Output of a DFT surrogate for materials that may not exist (not first-principles results)

Within ML-r²SCAN+rVV10, 66.7ZnO·19.5BaO·11.3SnO$_{2}$·2.6Ga$_{2}$O$_{3}$ glass (remark: a learned potential made the glass) is found to have a mass per unit volume of 5.70 g/cm3.